# Neural-network predictions (not calculations)

## Im-3m Nb(110) on P-3m1 CaCd2Sb2(0001)
ML-r2SCAN+rVV10 with HSE06 band edges results
remark: this method failed a lab check
ΦBn: 0.24 eV

## CuP3Se6 [P2/c]
ML-HSE06 results
estimated band-gap energy: 1.45 eV

## V3Pd13 [Amm2], (001)-oriented surface
ML-r²SCAN results
E_surf: 1.56 J/m²

## PaZr2O2N3 [Cmcm]
ML-HSE06 results
ΔEf: -2.48 eV/atom

## Hf2Ti4Al11V6Mo [C2/m]
ML-r²SCAN results
estimated band-gap energy: 0.00 eV

## LiInTi2O6 [Pmc21]
ML-r²SCAN results
low-frequency dielectric constant: 34.0

## amorphous Nd2Zn2O5 on AlGaAs2
ML-r2SCAN with hybrid band edges results
remark: a learned potential made the glass; this method failed a lab check; 4f levels left out
conduction band offset (barrier for electrons): 0.18 eV

## amorphous Ge24Si13Se63
ML-r2SCAN+D3 results
remark: a learned potential made the glass
energy of formation: -0.26 eV/atom

## La3PbO4 [I-42d]
ML-r²SCAN results
ΔEf: -3.05 eV/atom

## Y2Re3Ir [R-3m], (10-11) surface
ML-r²SCAN results
E_surf: 2.24 J/m²

## ScTi3V6O20 [Ia-3]
ML-r²SCAN results
resistivity ρ at 300 K: 96 micro-ohm cm

## K10Co4O9 [P1], (-311)-oriented surface
ML-r²SCAN results
E_surf: 0.38 J/m²